Estimates, from a fitted model

Columns: ML-estimated bulk modulus B [gigapascals]; ML-estimated thermal conductivity [W/(m K)]; ML-estimated volume per atom [Å³/atom]
Eu0.6Yb0.4Pd3B0.32 | 140 15.2 16.4
CaAlAu3 | 99 18.2 19.0
PbBiO2Br0.99I0.01 | 51 0.77 21
MgLi2C2O6 | 70 3.70 9.3
GeH12C4O3 | 9.8 1.79 9.3
Ni2Ge3 | 135 33.8 14.4
CuGe6 | 74 22.6 19.4
Ti3BCN | 237 32.7 10.3